# Learned estimates of DFT results for materials that may not exist (not simulated directly)

ML-r2SCAN+rVV10 run on Sr3Ga2N4 (Pnna), (101) slab finished: surface energy = 1.2 J/m²
ML-DFT (r2SCAN) run on a-HfWB (atomic ratio Hf:W:B = 51:23:26) (remark: a learned potential made the glass) finished: density = 14.0 g cm⁻³
ML-r2SCAN+rVV10 run on C18H6Br2Cl6N (P-1) finished: average electron effective mass = 4 m_e
ML-DFT (r2SCAN) run on NaBO2 (P63/mmc) finished: m_h* = 2.6 m_e
ML-DFT (r2SCAN) run on SrPdSn2 (Cmcm) finished: shear modulus G = 25 GPa
ML-r2SCAN+U+rVV10 and HSE06 run on BaCo4RuO7 (Cc) finished: optical dielectric constant = 5.3
ML-DFT (r2SCAN) run on KSrTh2Te4 (R-3m), (0001) surface finished: work function φ = 1.4 eV
ML-DFT (r2SCAN) run on AcIr2Si2 (P21/c), (001) surface finished: surface energy = 1.5 J/m²
ML-r2SCAN+rVV10 run on CaSeI (C2/m) finished: average electron effective mass = 1.0 m_e
ML-r2SCAN+rVV10 run on Rb2BePo2 (Ibam) finished: ΔH_f = -0.8 eV atom⁻¹
ML-DFT (r2SCAN) run on BiMoS4 (P-1) finished: shear modulus G = 13 GPa
ML-DFT (r2SCAN) run on melt-quenched amorphous Si–B–Y–O (16.8 at.% Si, 11.4 at.% B, 8.4 at.% Y and 63.4 at.% O) (remark: a learned potential made the glass) finished: static dielectric constant = 6.8